Approximate values: calculated results with some random noise added.

The approximate DFT-HSE06 number for the migration barrier (along [1 0 0]) of interstitial Mg (Mg(i)) diffusion in ordered ferroelectric Hf0.5Zr0.5O2 (Pc, charge state +2) is about 3.1 eV.
For Pnma GeSe(100) on P63/mmc MoSe2(0001), the approximate r2SCAN+rVV10 work of separation is about 0.4 J/m².
Modelling C on O's site next to Ta on Hf's site in HfO2 (Pca21) with approximate DFT-r2SCAN, one finds that the transition level above valence band (+3/-1) is about 1.76 eV.
The short answer is that the approximate DFT-r2SCAN upper bound on the migration barrier (within the (0 1 0) plane) for As migration by the interstitial mechanism in HfZrO4 (Pc, ordered ferroelectric, charge +5) is 3.1 eV.
Based on approximate DFT-r2SCAN, the upper bound on the migration barrier (within the (0 0 1) plane) for interstitial Mn (Mn(i)) diffusion in ordered crystalline InGaZnO4 (P2/m, charge state +2, unpaired electrons: 5) (remark: In r2SCAN a form with the displaced host atom further from the guest, or the host further rearranged, lies up to 0.4 eV below the lowest compact form) is estimated at 1.0 eV.
The value we adopt for the approximate DFT-HSE06 migration barrier (in all three dimensions) of interstitial Co (Co(i)) diffusion in cuprite Cu2O (Pn-3m, charge state 0, unpaired electrons: 3) (remark: The search reached its limit of time before it had tried every likely hop, so a lower path is likelier than usual; Not every hop of the path was converged in the final supercell) is about 0.77 eV.
The approximate HSE06+SOC data give the hole barrier from the first layer into the second for the Si0.125Ge0.8125Sn0.0625/AlAs interface on a (110) GaAs substrate as about 1.16 eV.
For the binding energy (positive if they attract) (Lu_Hf(-1) + Ta_Hf(0) → Lu_Hf–Ta_Hf(-1)) of the Ta(Hf)-Lu(Hf) complex in monoclinic HfO2 (P2_1/c), approximate PBE0 yields 0.01 eV.
For the valence offset (film less substrate) of the hexagonal WS2(0001)/rhombohedral RbLaS2(0001) interface, approximate r2SCAN+rVV10 with HSE06 band edges yields about -0.8 eV.
Within approximate DFT-HSE06, the shift of the band offsets (In0.25Ga0.75N less GaN) for P incorporated on the N sublattice at the In0.25Ga0.75N-on-GaN(0001) interface (2.85×10¹⁴ per cm²) comes to about -0.1 eV.
If approximate DFT-r2SCAN is used for vacancy-assisted diffusion of substitutional S on O sites in zircon-type ZrSiO4 (I4_1/amd, charge state 0) (remark: At the highest saddle the closed shell isn't the lowest electronic state), the resulting top of the highest hop in which the guest moves is 3.30 eV.
System: F migration by the interstitial mechanism in SiC (F-43m, 3C, charge -1) (remark: At the lowest form or the saddle a carrier is only weakly bound, and spreads over much of the supercell; At the highest saddle the closed shell isn't the lowest electronic state); functional: approximate DFT-HSE06; migration barrier (in all three dimensions): 3.4 eV.
The short answer is that the approximate r2SCAN (VASP, relaxed) segregation energy from the bulk for As for Ge in the film (site 8, with 6 Ti and 1 Ge as neighbours) at a contact of amorphous Ti0.50(Si,Ge)0.50 on Si0.5Ge0.5, sample 9 is about -1.32 eV.
The binding energy (positive if they attract) (S_N(+1) + N_i(-3) → S_N–N_i(-2)) obtained with approximate DFT-HSE06 for the N(i)-S(N) complex in 2H-AlN (remark: the host may rearrange around S_N–N_i(-2)) is about 1.66 eV.
The approximate DFT-r2SCAN shift of the band offsets (Ge less Si0.25Ge0.75) for C in place of Ge or Si at the interface of Ge on Si0.25Ge0.75(001) (0.79×10¹⁴ per cm²) (remark: the alloy is an ordered stand-in) is 0.01 eV.
In approximate r2SCAN with HSE06 band edges, the hole barrier associated with a film of Hf2Au on Si(110) (remark: this method failed its lab check) is about 1.15 eV.
Within the approximate r2SCAN+rVV10 with HSE06 band edges approximation, the hole barrier from the lower sheet into the upper for the 2D heterostructure PtSe2/WS2 (remark: this method failed a lab check: barrier for holes) takes the value about 0.1 eV.
Note on the Li(Ga)-Li(Ga) complex in α-GaN (remark: the host may rearrange around Li_Ga–Li_Ga(0)): binding energy (positive if they attract) (Fermi level at the valence band's top) with approximate DFT-HSE06 is 1.41 eV.
